Values estimated by a neural network for real and hypothetical materials (not calculations):

According to ML-r2SCAN+rVV10, the (100) surface of KZnGeAs2 (space group P-1) has a predicted gap at face of 1.10 eV. At the ML-DFT-r2SCAN level, Sr$_{2}$AcTa$_{3}$O$_{11}$ (010) (space group #71) shows a predicted gap at face of 2.96 eV. According to ML-DFT-r2SCAN, Ag$_{5}$BiS$_{4}$ (100) (space group #36) has a predicted gap at face of 0.94 eV. According to ML-r2SCAN+rVV10, the (12-1) surface of CaLiAuSe3 (space group P21/m) has a predicted gap at face of 0.33 eV. At the ML-DFT-r2SCAN level, La$_{2}$Mg$_{3}$N$_{4}$ (0001) (space group #164) shows a predicted gap at face of 1.18 eV. At the ML-DFT-r2SCAN level, the (100) surface of InO (space group Imm2) shows a predicted gap at face of 0.79 eV. According to ML-DFT-r2SCAN, the (100) surface of Sr3B2O6 (space group C2/c) has a predicted gap at face of 3.93 eV. At the ML-r2SCAN+U level, double perovskite Ca$_{2}$FeTaO$_{6}$ (010) shows a predicted gap at face of 2.14 eV.